Estimated by a model fitted to DFT

Within surrogate r2SCAN+rVV10, I4/mmm TiAl3(001) on C2221 Y3TaO7(010) (remark: this method failed a lab check: work of separation) is found to have a work of separation W_sep of 1.25 J m⁻². Within surrogate r2SCAN+rVV10, Fm-3m Fe3Si(100) grown on Pnma Cr3C2(001) is found to have a work of separation W_sep of 5.72 J m⁻². I4_1/amd MoB(001) grown on Pmmn Cu3Sn(001) was studied in surrogate r2SCAN+rVV10, where its work of separation W_sep equals 2.63 J m⁻². Within surrogate r2SCAN+rVV10, R-3m Sb2Te3(0001) grown on P3_121 GeO2(10-10) is found to have a work of separation W_sep of 0.56 J m⁻². Fm-3m ZrB12(110) grown on R-3c LaAlO3(10-14) was studied in surrogate r2SCAN+rVV10 (remark: this method failed a lab check: work of separation), where its work of separation W_sep equals 2.38 J m⁻². Within surrogate r2SCAN+rVV10, I4/mcm Zr2Ni(110) grown on P6_3/mmc Os(0001) is found to have a work of separation W_sep of 5.03 J m⁻². Within surrogate r2SCAN+rVV10, P-6m2 MoC(10-10) on I41/amd ScVO4(110) (remark: this method failed a lab check: work of separation) is found to have a work of separation W_sep of 0.74 J m⁻². P6_3/mmc BN(0001) grown on F-43m GaSb(111)A was studied in surrogate r2SCAN+rVV10, where its work of separation W_sep equals 0.29 J m⁻². Within surrogate r2SCAN+rVV10, Fm-3m Ca(100) grown on Cmc2_1 Bi2SiO5(100) (remark: this method failed a lab check: work of separation) is found to have a work of separation W_sep of 2.97 J m⁻². Within surrogate r2SCAN+rVV10, I4/mmm WSi2(101) on Cmcm YGe3(010) is found to have a work of separation W_sep of 2.43 J m⁻². Within surrogate r2SCAN+rVV10, NiAl(110) on TiO2(001) (brookite structure) (remark: this method failed a lab check: a work of adhesion's change between two substrates) is found to have a work of separation W_sep of 1.29 J m⁻². Within surrogate r2SCAN+rVV10, Fm-3m Cu(111) grown on Pc Ag2ZnSiS4(010) (remark: this method failed a lab check: work of separation) is found to have a work of separation W_sep of 1.19 J m⁻². Within surrogate r2SCAN+rVV10, R32 Ni3S2(21-31) grown on Pm-3n W(110) is found to have a work of separation W_sep of 3.53 J m⁻². Within surrogate r2SCAN+rVV10, R-3m PtCoO2(11-20) grown on P3_121 BiPO4(10-10) (remark: this method failed a lab check: work of separation) is found to have a work of separation W_sep of 1.06 J m⁻². Within surrogate r2SCAN+rVV10, Pnma LaGaO3(110) grown on Pna2_1 MgSiN2(010) is found to have a work of separation W_sep of 2.21 J m⁻². Within surrogate r2SCAN+rVV10, P-6m2 NbN(10-10) grown on Fm-3m RbBr(100) (remark: this method failed a lab check: work of separation) is found to have a work of separation W_sep of 0.35 J m⁻². Pm-3m PrB6(111) grown on P3_121 Se(10-10) was studied in surrogate r2SCAN+rVV10 (remark: this method failed a lab check: work of separation), where its work of separation W_sep equals 0.81 J m⁻². Within surrogate r2SCAN+rVV10, Pm-3m Pd3Sn(100) grown on Pm-3m ZrRh3(100) is found to have a work of separation W_sep of 4.94 J m⁻². Within surrogate r2SCAN+rVV10, I4/mcm W5Si3(101) on P3121 GeO2(10-10) (remark: this method failed a lab check: work of separation) is found to have a work of separation W_sep of 3.12 J m⁻². Within surrogate r2SCAN+rVV10, P6_3/mmc V2GaC(0001) grown on P-6m2 MoP(0001) is found to have a work of separation W_sep of 5.71 J m⁻². Pnnm PtGe2(101) grown on P6_3/mmc VP(10-10) was studied in surrogate r2SCAN+rVV10, where its work of separation W_sep equals 2.19 J m⁻². Fm-3m Ni(111) grown on P6_3/mmc InSe(0001) was studied in surrogate r2SCAN+rVV10 (remark: this method failed a lab check: work of separation), where its work of separation W_sep equals 1.08 J m⁻². Within surrogate r2SCAN+rVV10, Pm-3m YB6(110) grown on Cmcm Fe3Al2Si4(010) is found to have a work of separation W_sep of 2.95 J m⁻². P6_3/mmc Co(10-10) grown on Pnma BaCu2Se2(101) was studied in surrogate r2SCAN+rVV10 (remark: this method failed a lab check: work of separation), where its work of separation W_sep equals 1.92 J m⁻². Within surrogate r2SCAN+rVV10, I4/mcm Nb5Si3(110) grown on P2_13 PdGa(110) is found to have a work of separation W_sep of 3.69 J m⁻². Within surrogate r2SCAN+rVV10, I-42d CdGeAs2(110) grown on Immm Na2PtO2(011) is found to have a work of separation W_sep of 0.46 J m⁻². Im-3m Mo(100) on Fm-3m Au(110) was studied in surrogate r2SCAN+rVV10, where its work of separation W_sep equals 3.62 J m⁻². Within surrogate r2SCAN+rVV10, Fm-3m SnTe(110) grown on Fm-3m NaCl(110) is found to have a work of separation W_sep of 0.26 J m⁻². Within surrogate r2SCAN+rVV10, Fm-3m ZrB12(100) grown on P-43m Cu3VS4(100) (remark: this method failed a lab check: work of separation) is found to have a work of separation W_sep of 1.33 J m⁻². Within surrogate r2SCAN+rVV10, R-3c Zr3O(0001) grown on P4/nmm PaAs2(001) is found to have a work of separation W_sep of 3.2 J m⁻². Pnma ZrGe(010) grown on P4_2/mnm IrO2(100) was studied in surrogate r2SCAN+rVV10, where its work of separation W_sep equals 3.95 J m⁻². the interface between Zr(0001) and Si-ended Ti3SiC2(0001) (312 MAX type) was studied in surrogate r2SCAN+rVV10 (remark: this method has passed no lab check, and failed one on pairs that react), where its work of separation W_sep equals 4.36 J m⁻².